Approximate values from a learned model for materials that may not exist (not simulated directly):

ML-DFT (r2SCAN) run on Ti₂Al₄Cr₆Ge₇C₄ (space group P2/m) finished: bulk modulus = 134 GPa
ML-DFT (r2SCAN) run on EuTb₂S₄ (space group Pnma) finished: bulk modulus = 65 GPa
ML-DFT (r2SCAN) run on Sr₄MgPd (space group F-43m) finished: bulk modulus = 21.0 GPa
ML-DFT (r2SCAN) run on Mg₂Ni₂Al₂O₉ (space group P-1) finished: bulk modulus = 181 GPa
ML-DFT (r2SCAN) run on SrCu₂As₂ (space group C2/m) finished: bulk modulus = 71 GPa
ML-DFT (r2SCAN) run on Nd₄PdGa₆Al₆ (space group Im-3m) finished: bulk modulus = 81 GPa
ML-DFT (r2SCAN) run on Ga₅Al₇O₁₆ (space group R3m) finished: bulk modulus = 149 GPa
ML-DFT (r2SCAN) run on magnesium metatitanate (space group Ibca) finished: bulk modulus = 174 GPa
ML-DFT (r2SCAN) run on Co₃Tc₈NiRu₄ (space group P6₃/mcm) finished: bulk modulus = 301 GPa
ML-DFT (r2SCAN) run on IrGeSi (space group I4mm) finished: bulk modulus = 181 GPa
ML-DFT (r2SCAN) run on CaMg₂Pt₂In₂ (space group R-3m) finished: bulk modulus = 67 GPa
ML-DFT (r2SCAN) run on Sr₃Ge₄P₆ (space group P2₁/m) finished: bulk modulus = 52 GPa
ML-DFT (r2SCAN) run on MoTc₂Ge (space group P4₂/mmc) finished: bulk modulus = 265 GPa
ML-DFT (r2SCAN) run on Sr₂CuSbN (space group P2₁/m) finished: bulk modulus = 51.6 GPa
ML-r2SCAN+rVV10 run on Sr₇BaS₈ (space group Fm-3m) finished: bulk modulus = 51.4 GPa
ML-DFT (r2SCAN) run on Ta₂Nb₂MoS₁₀ (space group Cmmm) finished: bulk modulus = 40.5 GPa
ML-r2SCAN+rVV10 run on SrCaAu₂Sb₂ (space group P-3m1) finished: bulk modulus = 58 GPa
ML-DFT (r2SCAN) run on Cs₂OsO₆ (space group P4₂/mnm) finished: bulk modulus = 24.3 GPa
ML-DFT (r2SCAN) run on VNi4Al (space group C2/m) finished: bulk modulus = 208 GPa
ML-DFT (r2SCAN) run on W3MoC4 (space group Fmm2) finished: bulk modulus = 367 GPa
ML-DFT (r2SCAN) run on Pd₃Ru₄Au (space group P4/mmm) finished: bulk modulus = 235 GPa
ML-DFT (r2SCAN) run on Rb2K2Au (space group P4mm) finished: bulk modulus = 8.0 GPa
ML-r2SCAN+rVV10 run on SrMg4O5 (space group P21/m) finished: bulk modulus = 135 GPa
ML-DFT (r2SCAN) run on Pt₇InAs₂Te₂ (space group Imma) finished: bulk modulus = 131 GPa